Neural-network predictions for possibly hypothetical materials (not first-principles results):

When the interface of Al0.3125Ga0.6875As with Al0.4375Ga0.5625As, (001) orientation, at the in-plane lattice constant of GaAs is calculated with ML-HSE06+SOC (remark: this method failed a lab check), the CBM of the second layer relative to the first layer is 0.1 eV.
When Al0.375Ga0.625As0.5625Sb0.4375/In0.4375Al0.5625As on InP(001) is calculated with ML-HSE06+SOC (remark: this method failed a lab check), the CBM of the second layer relative to the first layer is -0.2 eV.
When the interface of In0.9375Ga0.0625As with aluminum arsenide, (110) orientation, at the in-plane lattice constant of GaSb is calculated with ML-HSE06+SOC (remark: this method failed a lab check), the CBM of the second layer relative to the first layer is 0.8 eV.
We ran ML-HSE06+SOC on In0.5625Al0.3125Ga0.125P/Al0.3125Ga0.6875As0.6875P0.3125 on GaAs(001) (remark: this method failed a lab check) and found that its CBM of the second layer relative to the first layer is 0.0 eV.